{"compound": "Lu3Si5", "space_group": "Fdd2, #43", "method": "ML-DFT (r2SCAN)", "intrinsic resistivity at 300 K [μΩ cm]": 50}
{"compound": "Ti2NpGe2", "space_group": "I4/mmm, #139", "system": "(001) face", "method": "ML-RPBE", "RPBE-calculated nitrogen adsorption energy ΔE_N* [eV]": -1.40}
{"compound": "Cd3(MoO3)2F2", "space_group": "C2/m", "method": "ML-r2SCAN+rVV10", "average electron effective mass [m0]": 1.44}
{"compound": "cubic Mo3Ge(111) on top of monoclinic Ta2O5(111)", "method": "ML-r2SCAN+rVV10", "remark": "this method failed a lab check", "separation work [J/m2]": 2.17}
{"compound": "Co(0001) on Ta2O5(110) (B-type pentoxide structure)", "method": "ML-r2SCAN+rVV10 with HSE06 band edges", "n-type barrier height [eV]": 1.75}
{"compound": "a-B0.95Nb0.05O1.55", "method": "ML-r2SCAN with HSE06's shift", "remark": "a learned potential made the glass; this method failed a lab check", "predicted E_Tauc [eV]": 5.45}
{"compound": "Li9Mg18Ag3Sb16", "space_group": "F-43m, #216", "system": "V_Mg migration, ion charge: 2, path: the easiest", "method": "ML-HSE06 on a learned potential's paths", "migration barrier [eV]": 0.75}
{"compound": "ordered Ga0.875Al0.125Sb", "space_group": "F-43m, #216", "system": "Ga-site Si", "method": "ML-r2SCAN+rVV10 with HSE06 band edges", "remark": "further charges may be stable", "charge-state transition level (1+/0) referenced to the VBM [eV]": 0.93}
{"compound": "WSn2", "space_group": "Fddd, #70", "method": "ML-DFT (r2SCAN)", "remark": "without LO-TO splitting", "top zone-centre optical mode [1/cm]": 228}
{"compound": "junction between KNbO3 and PbTiO3, (001) orientation, at the in-plane lattice constant of GdScO3", "method": "an ML model of a dielectric-dependent hybrid with spin–orbit coupling", "remark": "this method failed a lab check", "band offset VBM(KNbO3) − VBM(PbTiO3) [eV]": -1.01}
{"compound": "LaMg2Sn", "space_group": "P4/mmm, #123", "method": "ML-DFT (r2SCAN)", "bulk elastic modulus [GPa]": 48.0}
{"compound": "CdSnF6", "space_group": "R-3", "system": "Sb on Sn's site", "method": "ML-hybrid DFT (HSE06)", "remark": "further charges may be stable", "charge-state transition level (1+/0) referenced to the VBM [eV]": 5.34}
{"compound": "HfW2/InGaP2(110) Schottky junction", "method": "ML-r2SCAN with HSE06 band edges", "remark": "this method failed a lab check", "n-type barrier height [eV]": 0.74}
{"compound": "indium", "space_group": "I4/mmm, #139", "system": "dilute Ge dopant", "method": "ML-DFT (r2SCAN)", "solution energy relative to the elemental solute [eV]": 0.75}
{"compound": "ordered Ba0.5Sr0.5Al2", "space_group": "Imm2, #44", "method": "ML-r2SCAN, quasi-harmonic to first order", "mean linear thermal expansion coefficient at room temperature from r2SCAN [×10⁻⁶ K⁻¹]": 15.1}
{"compound": "NiHfCl6", "space_group": "P-31c, #163", "system": "(11-24) face", "method": "ML-r2SCAN+rVV10", "ionization energy [eV]": 7.65}
{"compound": "CuGaSeS", "space_group": "I2_12_12_1, #24", "system": "Ga-site Ge", "method": "ML-DD-RSH-CAM", "remark": "further charges may be stable", "charge-state transition level (1+/0) referenced to the VBM [eV]": 1.82}
{"compound": "Fe2CuMnO6", "space_group": "Pna21", "method": "ML-r2SCAN+U", "predicted E_gap [eV]": 1.15}
{"compound": "Nb4RuIr3", "space_group": "Pmmm, #47", "system": "(001) face", "method": "ML-DFT (r2SCAN)", "surface energy per unit area [J/m2]": 2.59}
{"compound": "crystalline AlTa on an amorphous HfSiO4 substrate, with 2 O/nm² at the interface", "method": "ML-DFT (r2SCAN)", "remark": "a learned potential made the glass", "unrelaxed work of adhesion [J/m2]": 1.77}
{"compound": "Lu5Mn2N7", "space_group": "P-1", "method": "ML-DFT (r2SCAN)", "bulk elastic modulus [GPa]": 172}
{"compound": "CaBiAgS3", "space_group": "Pnma, #62", "method": "ML-hybrid DFT (HSE06)", "predicted E_gap [eV]": 1.91}
{"compound": "β-Al0.75In0.5Ga0.75O3/β-Al1.25Ga0.75O3 on β-Al0.75In0.5Ga0.75O3(001)", "method": "an ML model of a dielectric-dependent hybrid with spin–orbit coupling", "remark": "this method failed a lab check", "band offset VBM(β-Al0.75In0.5Ga0.75O3) − VBM(β-Al1.25Ga0.75O3) [eV]": 0.23}
{"compound": "CuAlZrS4", "space_group": "P4_122, #91", "system": "(111) face", "method": "ML-DFT (r2SCAN)", "ionization energy [eV]": 5.35}